Surrogate-model predictions

With ML-estimated r2SCAN, we obtain for As migration by the interstitial mechanism in SiC (P63mc) (4H, charge +1) a hopping barrier for long-range diffusion of 2.53 eV.
With ML-HSE06, we obtain for H(i)^-1 in SiO2 (α-quartz) a migration barrier of 0.72 eV.
Calculations on Ga on O moving with a neighbouring V_O [-1] in ZnO (wurtzite) with surrogate r2SCAN yield a hopping barrier for long-range diffusion of 2.55 eV.
With ML-predicted r2SCAN, we obtain for Te_O with a neighbouring V_O in the +2 charge state in hafnon, HfSiO4 a migration barrier of 3.43 eV.
Calculations on diffusing Sb interstitials [+1] in ZrSiO4 (I41/amd) (zircon-type) with surrogate HSE06 yield an activation energy for migration of 0.6 eV.
Calculations on the +5 state of As on interstitial sites in hexagonal La2O3 with ML-predicted r2SCAN yield a kinetic barrier to long-range diffusion of 1.99 eV.
Calculations on the Be interstitial with charge +2 in LiTaO3 (rhombohedral) with ML-estimated r2SCAN yield a kinetic barrier to long-range diffusion of 1 eV.
With surrogate r2SCAN, we obtain for the +1 state of interstitial Pt in SnO2 (rutile) a kinetic barrier to long-range diffusion of 0.72 eV.
With estimated HSE06, we obtain for diffusing Ru interstitials in the 0 charge state in bulk 2H-MoS2 a hopping barrier for long-range diffusion of 1.4 eV.
Calculations on Ti-site S with an adjacent Ti vacancy in TiSi2 (C54) with surrogate r2SCAN yield a migration energy of 3.82 eV.
Calculations on the I_Mo–V_Mo complex in Mo (bcc) with ML-r2SCAN yield a hopping barrier for long-range diffusion of 1.66 eV.
Calculations on Ga atom at an interstitial site in charge state +1 in ZrO2 (P42/nmc) (tetragonal) with surrogate r2SCAN yield a migration barrier of 1.68 eV.